# Properties predicted by machine learning

ML-DFT-r2SCAN run on MgTiF6 in P-31c finished: r2SCAN band gap before spin-orbit correction = 5.30 eV
ML-DFT-r2SCAN run on SrY2F8 in P-1 finished: r2SCAN band gap before spin-orbit correction = 7.96 eV